# Properties predicted by machine learning for materials that may not exist (not first-principles results)

compound  symmetry  method  remark  result
Hf4Os3Ir  Im-3m  ML-HSE06  -  estimated energy band gap 0.00 eV
Al alloyed with Tl (T = 750 K)  -  ML-r2SCAN  -  segregation free energy at grain boundaries (ΔF$_{seg}$) -0.74 eV
NbMoAs$_{2}$S$_{4}$  P2$_{1}$/m, #11  ML-r2SCAN  -  ħω_p 2.61 eV
Na$_{5}$Bi(P$_{2}$O$_{7}$)$_{2}$  P-1, #2  ML-r2SCAN  -  formation energy from the elements -2.36 eV atom⁻¹
Li$_{6}$Ge$_{4}$BiTe$_{6}$S$_{3}$  Cc, #9  ML-r2SCAN  without LO-TO splitting  highest Γ-point phonon frequency 401 cm^-1
ZrSn$_{2}$C$_{3}$  Cmc2$_{1}$, #36  ML-r2SCAN  -  formation energy from the elements 0.04 eV atom⁻¹
Mg$_{2}$RuPt$_{3}$(12-32)  R-3m, #166  ML-r2SCAN  -  work function 4.41 eV
β-In0.25Ga1.75O3/β-Al1.5Ga0.5O3 on β-Ga2O3(010)  -  an ML model of a dielectric-dependent hybrid+SOC  this method failed a lab check  valence band discontinuity ΔE$_{v}$ (positive if higher in β-In$_{0.25}$Ga$_{1.75}$O$_{3}$) 0.09 eV
TiN(001) coating on lithium niobate-type LiNbO$_{3}$(11−20)  -  ML-r2SCAN+rVV10 with HSE06 band edges  -  n-type Schottky barrier 0.77 eV
BaCaLa$_{2}$O$_{2}$F$_{6}$  P4mm, #99  ML-r2SCAN, quasi-harmonic to first order  -  mean linear thermal expansion coefficient at room temperature from r2SCAN 17.3 ppm/°C
amorphous Si54P18Na17Ge11 oxide  -  ML-r2SCAN with HSE06's shift  a learned potential made the glass; this method failed a lab check  estimated Tauc band gap 6.00 eV
YHfLaO$_{x}$ glass (Y:Hf:La = 85:11:4)  -  ML-r2SCAN with HSE06's shift  a learned potential made the glass; this method failed a lab check  estimated Tauc band gap 5.29 eV